Machine-learning estimates, not calculations

ZrO2 in P42/nmc, Cd_i(+2), tetragonal | ML-estimated r2SCAN | energy barrier for diffusion (excluding formation) 1.79 eV
monoclinic HfO2, In on Hf's site next to a vacancy of Hf | ML-HSE06 (remark: shallow levels aren't counted) | E(-1/-3) − E_VBM 2.12 eV
zinc-blende GaP in F-43m, N replacing a P atom beside F in place of one P atom | ML-predicted HSE06 (remark: shallow levels aren't counted) | transition level above valence band (0/-2) 1.95 eV
α-quartz GeO2 in P3121, Na-on-Ge substitution next to Cl substituting for O | ML-HSE06 (remark: shallow levels aren't counted) | -1/-2 thermodynamic level (from VBM) 2.84 eV
α-SnO in P4/nmm, Mg on Sn's site next to Ti on Sn's site | estimated HSE06 | binding energy (attraction positive) for Mg_Sn(-2) + Ti_Sn(0) → Mg_Sn–Ti_Sn(-2) -0.02 eV
α-Al2O3, C replacing an O atom next to Cd replacing an Al atom | ML-estimated HSE06 (remark: shallow levels aren't counted) | (-1/-2) level measured from the valence band maximum 4.62 eV
alpha-quartz SiO2 in P3221, Ca at a Si site next to Zr replacing a Si atom | surrogate HSE06 (remark: shallow levels aren't counted) | thermodynamic charge transition level (0/-1) from the valence band 3.08 eV
wurtzite AlN in P63mc, complex of B on the Al site and Mn on the Al site | ML-HSE06 | binding energy (positive if they attract) (B_Al(0) + Mn_Al(-1) → B_Al–Mn_Al(-1)) 0.2 eV
B4 ZnO, 1NN complex of the Mn interstitial with a vacancy left by a missing O atom | ML-predicted HSE06 (remark: shallow levels aren't counted) | transition level below conduction band (+4/+3) 2.1 eV
β-Si3N4, O interstitial beside substitutional Zr on the Si sublattice | estimated HSE06 (remark: shallow levels aren't counted) | 0/-2 level below the conduction band minimum 3.45 eV
MgO in Fm-3m, vacancy-assisted Ti on Mg sites (with V_Mg), q = -2, rock-salt | ML-predicted r2SCAN | migration barrier 2.51 eV
zinc-blende CdTe in F-43m, complex of an empty Te lattice site and the Mn-on-Cd substitution at nearest-neighbour separation | surrogate HSE06 (remark: shallow levels aren't counted) | energy of the +1/-1 transition above the valence band top 1.39 eV
zinc-blende GaAs in F-43m, nearest-neighbour configuration of a single Si atom replacing As and Cl on the As sublattice | ML-estimated HSE06 (remark: shallow levels aren't counted) | ε(+1/-1) above the valence band maximum 1.21 eV
silicon, Al on Si's site next to interstitial Mn | surrogate HSE06 | E_B (neutral) 1.69 eV
2H-WSe2, Be_W-Be_W pair | ML-estimated HSE06 (remark: shallow levels aren't counted) | -1/-2 charge-state transition energy above the VBM 0.72 eV
InGaZnO4 in P2/m, Mn substituting for Ga beside Be in place of one In atom, an ordered alloy | surrogate HSE06 (remark: shallow levels aren't counted) | distance of the +1/0 level below the conduction band 2.18 eV